Estimates, from a fitted model

# ML-estimated elastic constant C44 [GPa]; ML-estimated mean atomic volume [Å³]; ML-estimated shear modulus [gigapascals]
Mg₁₀Sn₃ (No. 215), 20.1, 23, 20.2
Al₃SbSe₃, 28.5, 26, 22.2
Tb₀.₉Gd₀.₁B₁.₉₇, 131, 12.5, 130
MgYO₂ (No. 166), 103, 11.8, 96
Fe₃AlAg₂O₇, 37.0, 11.4, 56
BaEu2Cr2O7, 75, 12.6, 76
Sc₄Si₃, 54, 19.1, 60
Sn₀.₆Ge₀.₄Se₂, 17.6, 28, 13.6
Fe₀.₀₈Mn₀.₉₂, 115, 12.5, 73
Nb3.6Ni9.4, 92, 12.4, 86
ZrTi₃, 39.3, 19.0, 39.4
TaAlS₄ (No. 82), 19.4, 23, 17.4
AsSn₀.₉₉Si₀.₀₁, 25.0, 24, 34.2
Tl₃B₆BrO₁₀ (No. 160), 23.0, 14.0, 24.7
Nb₀.₅₄Lu₀.₄₆, 30.9, 23, 33.2
Sc₁₀Ge₁₁, 47.2, 19.0, 62